Cs6PbMgY4S12 [P2/m], (131) surface | ML-r²SCAN | VBM depth below vacuum: 4.37 eV
monoclinic SrCaBiPO6 [P21], (10-1) face | ML-r²SCAN | VBM depth below vacuum: 5.18 eV
rhombohedral Li3YS3 [R-3], (0001) face | ML-r²SCAN | VBM depth below vacuum: 4.97 eV
cubic Ba4SnAs4 [P-43n], (110) face | ML-r2SCAN+rVV10 | VBM depth below vacuum: 2.98 eV
cubic BiTeI [F-43m], (100) face | ML-r2SCAN+rVV10 | VBM depth below vacuum: 5.72 eV
hexagonal RbZnBi [P-6m2], (11-22) face | ML-RPBE | VBM depth below vacuum: 3.43 eV
orthorhombic NaCu2TaO4 [Pmn21], (110) face | ML-r²SCAN | VBM depth below vacuum: 4.21 eV
NaMg3SbO6 [C2], (11-1) surface | ML-r²SCAN | VBM depth below vacuum: 5.34 eV
orthorhombic GeTe [Pnma], (112) face | ML-r2SCAN+rVV10 | VBM depth below vacuum: 4.69 eV
monoclinic Cu2Hf2O5 [C2/m], (001) face | ML-r²SCAN | VBM depth below vacuum: 5.26 eV
hexagonal MnS [P63/mmc], (10-11) face | ML-r²SCAN | VBM depth below vacuum: 5.05 eV
monoclinic Cu2TiO3 [C2/m], (001) face | ML-r2SCAN+U | VBM depth below vacuum: 5.25 eV
Cs3Ga2V3O12 [Cc], (010) surface | ML-r²SCAN | VBM depth below vacuum: 5.88 eV
trigonal RbHoCd2Te2Se2 [P-3m1], (01-12) face | ML-r2SCAN+rVV10 (remark: 4f levels left out) | VBM depth below vacuum: 4.94 eV
trigonal Na3Y2TiTe6 [P-31m], (2-1-12) face | ML-r²SCAN | VBM depth below vacuum: 4.20 eV
orthorhombic SrMgSnSe4 [Ama2], (110) face | ML-r2SCAN+rVV10 | VBM depth below vacuum: 6.31 eV
monoclinic K2RbInRh2Se3S3 [C2/c], (221) face | ML-r²SCAN | VBM depth below vacuum: 4.13 eV
rhombohedral Fr2HgH4 [R3], (11-20) face | ML-r²SCAN | VBM depth below vacuum: 4.50 eV
monoclinic Ag2HgSnTeS3 [Cm], (010) face | ML-r²SCAN | VBM depth below vacuum: 5.72 eV
CaMoO4 [I41/a], (112) surface | ML-r²SCAN | VBM depth below vacuum: 7.61 eV
rhombohedral Ca4Ga6O12(O2) [R3m], (11-20) face | ML-r²SCAN | VBM depth below vacuum: 5.16 eV
rhombohedral RbHfReN4 [R-3m], (0001) face | ML-r²SCAN | VBM depth below vacuum: 3.66 eV
tetragonal CdMoTeO6 [P-421m], (001) face | ML-r2SCAN+rVV10 | VBM depth below vacuum: 8.20 eV
rhombohedral MgIrF6 [R-3], (01-12) face | ML-r²SCAN | VBM depth below vacuum: 7.61 eV